Calculated results with some random noise added

When the Y–Y complex (YHf–YHf) in HfZrO4 [Pc] (ordered alloy structure) is calculated with approximate HSE06 (remark: the host may rearrange around Y_Hf–Y_Hf(+2); the host may rearrange around Y_Hf–Y_Hf(+1)), the E(+2/+1) - E_VBM is 0.22 eV.
When the Te–Sn complex (TeSi–SnSi) in Si-I is calculated with approximate HSE06, the association energy for Sn_Si× + Te_Si× → (Sn_Si-Te_Si)× (positive means attraction) is 0.06 eV.
When the F–F complex (F_i–F_i) in diamond-cubic Ge [Fd-3m] is calculated with approximate HSE06, the association energy for neutral defects (positive means attraction) is 1.68 eV.
When Mn interstitial migration in cuprite Cu2O (charge state +1, unpaired electrons: 4) is calculated with approximate r²SCAN (remark: In r2SCAN a form with the displaced host atom further from the guest, or the host further rearranged, lies up to 0.3 eV below the lowest compact form), the migration barrier for 3D percolation is 0.29 eV.
When Co interstitial migration in zinc-blende GaAs (charge state +1, unpaired electrons: 2) is calculated with approximate HSE06 (remark: The search reached its limit of time before it had tried every likely hop, so a lower path is likelier than usual), the migration barrier for 3D percolation is 0.09 eV.
We ran approximate HSE06 on F incorporated on the O sublattice (FO) in rock-salt MgO (remark: at or just beyond a band edge in HSE06) and found that its E(+1/-1) - E_VBM is 6.97 eV.
We ran approximate HSE06 on the Si–P complex (SiHf–PSi) in zircon-type HfSiO4 and found that its E_CBM - E(+1/0) is 2.34 eV.
When Sn incorporated on the Zn sublattice (SnZn) in wurtzite ZnO [P63mc] is calculated with approximate HSE06, the E(+2/+1) - E_VBM is 2.34 eV.
When the C–Mg complex (C_i–Mg_Si) in 4H-SiC [P63mc] is calculated with approximate HSE06 (remark: Mg_Si–C_i can rearrange into a lower defect), the association energy for neutral defects (positive means attraction) is 3.25 eV.
When Mg interstitial migration in θ-Al2O3 (charge state +2) is calculated with approximate HSE06, the migration barrier along [0 1 0] is 0.55 eV.
When the H–Mo complex (H_i–Mo_W) in 2H-WS2 [P63/mmc] is calculated with approximate HSE06, the E(+1/0) - E_VBM is 0.74 eV.
When Ge on Ga's site next to Mg on Ga's site in beta-Ga2O3 [C2/m] is calculated with approximate HSE06, the E(+1/0) - E_VBM is 0.6 eV.
When Pd interstitial migration in garnet Y3Al5O12 (charge state 0) is calculated with approximate r²SCAN, the migration barrier for 3D percolation is 0.33 eV.
When N on O's site next to Si on Hf's site in monoclinic HfO2 [P21/c] is calculated with approximate HSE06, the association energy for N_O•• + Si_Hf× → (N_O-Si_Hf)•• (positive means attraction) is 2.01 eV.
When a nitrogen–boron divacancy (VN–VB) in h-BN [P63/mmc] is calculated with approximate HSE06 (remark: v_B can rearrange into a lower defect), the association energy for V_B′ + V_N• → (V_B-V_N)× (positive means attraction) is 4.45 eV.
We ran approximate HSE06 on F incorporated on the Te sublattice (FTe) in zinc-blende CdTe and found that its E_CBM - E(+1/-1) is -0.38 eV.
When C on O's site next to Ge on In's site in bixbyite In2O3 [Ia-3] is calculated with approximate HSE06 (remark: the host may rearrange around C_O–Ge_In(+7); C_O–Ge_In(+7) may not be converged; the host may rearrange around C_O–Ge_In(+5); C_O–Ge_In(+5) may not be converged), the E(+7/+5) - E_VBM is 0.92 eV.
When F on S's site next to Se on S's site in 2H-MoS2 [P63/mmc] is calculated with approximate HSE06, the association energy for F_S• + Se_S× → (F_S-Se_S)• (positive means attraction) is 0.22 eV.
We ran approximate HSE06 on N on O's site next to Nb on Sn's site in rutile SnO2 [P42/mnm] and found that its association energy for EF at the CBM (positive means attraction) is 0.97 eV.
We ran approximate HSE06 on Mg on Al's site next to Zr on Al's site in wurtzite AlN [P63mc] and found that its association energy for Mg_Al′ + Zr_Al× → (Mg_Al-Zr_Al)′ (positive means attraction) is -0.22 eV.
When the Cu–Mg complex (Cu_i–Mg_Si) in α-quartz SiO2 [P3221] is calculated with approximate HSE06 (remark: Mg_Si–Cu_i can rearrange into a lower defect; the host may rearrange around Mg_Si(0)), the association energy for Mg_Si× + Cu_i•• → (Mg_Si-Cu_i)•• (positive means attraction) is 1.86 eV.
When the vacancy–O complex (VGa–ON) in hexagonal GaN is calculated with approximate HSE06, the association energy for O_N• + V_Ga× → (O_N-V_Ga)• (positive means attraction) is 0.7 eV.
We ran approximate HSE06 on the vacancy–Sr complex (VLa–SrLa) in hexagonal La2O3 (remark: Sr_La–v_La(+1) can rearrange into a lower defect; the host may rearrange around Sr_La–v_La(+1); a lower state of Sr_La–v_La(+1) may be missing; the host may rearrange around Sr_La–v_La(0)) and found that its E(+1/0) - E_VBM is 1.5 eV.
When the N–Ge complex (NC–GeC) in diamond (C) is calculated with approximate HSE06, the association energy for EF at midgap (positive means attraction) is 1.35 eV.
When Be on Ga's site next to a vacancy of As in CuAu-I ordered InGaAs2 [P-4m2] (an ordered alloy) is calculated with approximate HSE06, the E(+2/0) - E_VBM is 0.12 eV.
When the Na–Al complex (NaZn–AlZn) in zinc-blende ZnS [F-43m] is calculated with approximate HSE06, the association energy for neutral defects (positive means attraction) is 3.92 eV.
When K interstitial migration in bixbyite Sc2O3 (charge state +1) is calculated with approximate HSE06, the migration barrier for 3D percolation is 1.92 eV.
We ran approximate HSE06 on F on O's site next to Si on Y's site in cubic Y2O3 [Ia-3] and found that its E(0/-1) - E_VBM is 5.25 eV.
We ran approximate HSE06 on F on O's site next to a vacancy of Ti in anatase TiO2 [I41/amd] (remark: the host may rearrange around F_O–v_Ti(+2); the host may rearrange around v_Ti(0)) and found that its association energy for F_O• + V_Ti× + h⁺ → (F_O-V_Ti)•• (positive means attraction) is 0.44 eV.
When the H–H complex (H_i–H_i) in zinc-blende AlAs is calculated with approximate HSE06, the association energy for H_i′ + H_i• → (H_i-H_i)× (positive means attraction) is 2.13 eV.
We ran approximate r²SCAN on B interstitial migration in wurtzite BeO (charge state -1) and found that its migration barrier in the (0 0 1) plane is 0.72 eV.
We ran approximate HSE06 on B on Si's site next to interstitial O in zinc-blende SiGe [F-43m] (an ordered alloy) (remark: B_Si(-1) can rearrange into a lower defect) and found that its association energy for B_Si′ + O_i× → (B_Si-O_i)′ (positive means attraction) is 0.51 eV.